Rough figures, taken from calculations and perturbed at random

crystal & space group & case & method & remark & result \\
\hline
wurtzite AlN & P63mc & Ga_Al-Ti_Al pair & approximate HSE06 & - & transition level above valence band (+1/0) 3.21 eV \\
monoclinic HfO2 & - & F on O's site next to interstitial H & approximate HSE06 & - & ε(0/-2) above the valence band maximum 5.07 eV \\
C & Fd-3m & N substituting for C paired with a C atom at an interstitial site & approximate HSE06 & - & binding energy in the neutral charge state 5.55 eV \\
hafnon, HfSiO4 & - & P_Si substitutional defect and a single B atom replacing Si side by side & approximate HSE06 & - & (+2/+1) level measured from the valence band maximum 0.26 eV \\
Ga2O3 & C2/m & P migration by the interstitial mechanism, β-phase, charge +3 & approximate HSE06 & - & activation energy for migration (along [0 1 0]) 2.17 eV \\
wurtzite ZnO & P63mc & nearest-neighbour configuration of an empty Zn lattice site and the Sn_Zn substitutional defect & approximate HSE06 & - & binding energy of the +1 complex 1.51 eV \\
4H-SiC & - & complex of phosphorus replacing a silicon atom and titanium on the silicon site & approximate HSE06 & - & binding energy of the neutral pair 0.91 eV \\
α-Al2O3 & - & empty Al lattice site directly beside Mg occupying one Al site & approximate HSE06 & Mg_Al–v_Al(+1) can rearrange into a lower defect; the host may rearrange around Mg_Al–v_Al(+1); Mg_Al–v_Al(0) can rearrange into a lower defect; Mg_Al–v_Al can rearrange into a lower defect & +1/0 level below the conduction band minimum 7.2 eV \\
YF3 & - & interstitial P atoms, q = -1, orthorhombic & approximate HSE06 & - & energy barrier for diffusion (excluding formation) (along [0 1 0]) 1.26 eV \\
A-La2O3 & - & Hf_La-Hf_La complex & approximate HSE06 & - & 0/-2 transition level relative to the CBM (downward) 0.41 eV \\
antiferrodistortive SrTiO3 & - & first-neighbour pair formed by a single F atom replacing O and one H atom in an interstitial position & approximate HSE06 & sensitive to the host's soft mode; the perfect host can distort, which the reference lacks & binding energy when E_F lies at the conduction band's bottom -0.36 eV \\
monoclinic ZrO2 & - & Cl_O-O_i pair & approximate HSE06 & Cl_O–O_i(+5) has rearranged away from the named sites; the host may rearrange around Cl_O–O_i(+5); Cl_O–O_i(+5) may not be converged; the host may rearrange around Cl_O(+3) & binding energy (positive if they attract) (Fermi level at the host's own trapped hole's level) 0.11 eV \\
TiO2 & I41/amd & La_Ti + V_Ti complex in the -5 charge state, anatase & approximate r2SCAN & - & hopping barrier for long-range diffusion (along [1 0 0]) 2.36 eV \\
cubic GaAs & - & In on Ga's site next to O on As's site & approximate HSE06 & - & fixed-charge binding energy (q = +1) 0.34 eV \\
In2O3 & Ia-3 & Ru on interstitial sites in the +4 charge state, bixbyite, unpaired electrons: 2 & approximate r2SCAN & The lowest form's or the saddle's largest moves, in the smaller cell and then in HSE06, add up to over 0.8 Å, so HSE06's value is less sure & energy barrier for diffusion (excluding formation) (in all three dimensions) 1.76 eV \\
CuAu-I ordered InGaAs2 & P-4m2 & Zn on Ga's site next to interstitial H, an ordered alloy & approximate HSE06 & - & binding energy in the neutral charge state 1.59 eV \\
InGaZnO4 & P2/m & complex of Ga occupying one Zn site and W occupying one In site at nearest-neighbour separation, an ordered alloy & approximate HSE06 & Ga_Zn–W_In(+4) may not be converged; W_In(+3) may not be converged & charge-conserving binding energy for Ga_Zn(+1) + W_In(+3) → Ga_Zn–W_In(+4) -0.88 eV \\
zinc-blende InP & - & Cl interstitial in the +1 charge state & approximate r2SCAN & - & hopping barrier for long-range diffusion (in all three dimensions) 1.17 eV \\
HfZrO4 & Pc & Y at a Zr site paired with a H_i interstitial, an ordered alloy & approximate HSE06 & - & binding energy associated with Y_Zr(0) + H_i(+1) → Y_Zr–H_i(+1) 0.13 eV \\
SnO2 & P42/mnm & migration of interstitial zinc, rutile, charge +2 & approximate r2SCAN & The lowest form's or the saddle's largest moves, in the smaller cell and then in HSE06, add up to over 0.8 Å, so HSE06's value is less sure & migration enthalpy (along [0 0 1]) 0.43 eV \\
c-Si & - & Si interstitial beside a Zn_Si substitution & approximate HSE06 & Zn_Si–Si_i(+1) has rearranged away from the named sites & binding energy of the +1 complex 3.95 eV \\
GaSb & F-43m & interstitial ruthenium diffusion, zinc-blende, charge 0, unpaired electrons: 2 & approximate r2SCAN & The search reached its limit of time before it had tried every likely hop, so a lower path is likelier than usual & migration barrier (in all three dimensions) 0.75 eV \\
zinc-blende SiGe & - & complex of B in place of one Ge atom and P at a Si site, an ordered alloy & approximate HSE06 & P_Si(+1) can rearrange into a lower defect & binding energy for B_Ge(-1) + P_Si(+1) → B_Ge–P_Si(0) 0.33 eV \\
h-BN & P63/mmc & complex of carbon in place of one boron atom and silicon in place of one boron atom & approximate HSE06 & - & binding energy with the Fermi level at the valence band's top -1.09 eV \\